Nb5Si2P (I4/mcm, no. 140) by ML-DFT (r2SCAN) => phonon-limited resistivity at 300 K 28.6 μΩ cm
Pd2Rh3Fe3 (Immm, no. 71) by ML-DFT (r2SCAN) => phonon-limited resistivity at 300 K 11.6 μΩ cm
Ru2IrCu2InSr9 (P1, no. 1) by ML-DFT (r2SCAN) => phonon-limited resistivity at 300 K 92 μΩ cm
CuW4Si (I4/m, no. 87) by ML-DFT (r2SCAN) => phonon-limited resistivity at 300 K 30.0 μΩ cm